Machine-learning estimates, not calculations

formula & symmetry & system & method & remark & result \\
\hline
zinc-blende BN & - & beryllium–barium complex (Beᵢ–Ba_B) & ML-HSE & shallow levels aren't counted & charge-state transition level (+2/+1) under the CBM 5.27 eV \\
4H-SiC & P63mc & P on C's site next to interstitial Cu & ML-HSE & shallow levels aren't counted & charge-state transition level (+2/0) under the CBM 1.01 eV \\
diamond-cubic Ge & Fd-3m & S on Ge's site next to Te on Ge's site & ML-estimated HSE & shallow levels aren't counted & charge-state transition level (+2/0) under the CBM 0.1 eV \\
hexagonal GaN & - & vacancy–bromine complex (V_Ga–Br_N) & ML-estimated HSE & shallow levels aren't counted & charge-state transition level (+2/+1) under the CBM 2.69 eV \\
monoclinic HfO₂ & P2₁/c & sodium–lutetium complex (Na_Hf–Lu_Hf) & estimated HSE & shallow levels aren't counted & charge-state transition level (0/−1) under the CBM 4.82 eV \\
α-quartz GeO2 & P3121 & N on O's site next to interstitial Cl & estimated HSE & shallow levels aren't counted & charge-state transition level (−1/−2) under the CBM 0.64 eV \\
zinc-blende InP & - & vacancy–zirconium complex (V_P–Zr_In) & surrogate HSE & shallow levels aren't counted & charge-state transition level (+2/0) under the CBM 0.61 eV \\
β-Si3N4 & P63/m & Al on Si's site next to Na on Si's site & ML-HSE & shallow levels aren't counted & charge-state transition level (−2/−3) under the CBM 3.17 eV \\
rhombohedral LaAlO₃ & R3̄c & lithium–gallium complex (Li_La–Ga_Al) & surrogate HSE & shallow levels aren't counted & charge-state transition level (+2/+1) under the CBM 5.15 eV \\
InGaZnO₄ (indium gallium zinc oxide) & P2/m & calcium–barium complex (Ca_Ga–Ba_In), ordered arrangement of the alloy atoms & ML-predicted HSE & shallow levels aren't counted & charge-state transition level (0/−1) under the CBM 2.2 eV \\
anatase TiO₂ & - & beryllium–aluminum complex (Be_Ti–Al_Ti) & ML-predicted HSE & shallow levels aren't counted & charge-state transition level (−1/−3) under the CBM 2.17 eV \\
alpha-quartz SiO₂ & - & nitrogen–lutetium complex (N_O–Lu_Si) & ML-estimated HSE & shallow levels aren't counted & charge-state transition level (+1/0) under the CBM 5.87 eV \\
2H-MoS₂ & - & beryllium–chlorine complex (Beᵢ–Cl_S) & ML-HSE & shallow levels aren't counted & charge-state transition level (+3/+2) under the CBM 1.25 eV \\
cubic Sc2O3 & Ia-3 & vacancy of Sc next to a vacancy of Sc & ML-estimated HSE & shallow levels aren't counted & charge-state transition level (−4/−6) under the CBM 2.98 eV \\
HfSiO₄ & I4₁/amd & rhenium–phosphorus complex (Re_Hf–P_Si) & estimated HSE & shallow levels aren't counted & charge-state transition level (0/−1) under the CBM 1.66 eV \\